# Neural-network predictions (not first-principles results)

With ML-r²SCAN, we obtain for Ti4AuZrN2 (#187) a V/N of 13.9 Å³ per atom. Calculations on Rb2PbO2 (#15) with ML-r²SCAN yield a F_vib including zero-point energy at 100 K of 23.9 meV atom⁻¹. Calculations on RhPt6Cu5 (#59) with ML-r²SCAN yield a minimum plasma frequency of 3.11 eV. Calculations on Ba2YAlS5 (Cmc21) with ML-r2SCAN+rVV10 and r2SCAN yield a polaron effective mass mp* (holes) of 2.49 mₑ. Calculations on AlGa3Ag4Se8 (#33) with ML-r2SCAN + SOC yield a valence-band spin-splitting coefficient α of 0.2040 eV Å. With ML-r2SCAN+rVV10, we obtain for NaTlBrCl2 (#2) a VB1–VB2 splitting of 0.310 eV. With ML-r2SCAN+rVV10 shifted to the HSE06 gap, we obtain for K5Rb5Sn2As6 (#14) a direct absorption edge (α = 10 μm⁻¹) of 1.98 eV. With ML-r2SCAN shifted to the HSE06 gap, we obtain for VCu2AsPb2O6 (#6) a birefringence Δn at long wavelengths of 0.162. With ML-r2SCAN+rVV10, we obtain for Ag2MgSnTeSe3 (Cm) (at 300 K) a four-phonon percentage of the total scattering rate of heat-carrying phonons of 33.6. With ML-r2SCAN+rVV10 and r2SCAN, we obtain for In3GaAg4Hg4Se12 (#8) a hole polaron coupling constant (Froehlich alpha) of 0.79. Calculations on Li3PdSc3O8 (R-3m) with ML-HSE06 yield an estimated direct band gap with SOC of 3.44 eV. With ML-r2SCAN+rVV10, we obtain for Fm-3m MgO(100) deposited on P-3m1 HfS2(0001) an interface dipole (ID) of -0.24 eV.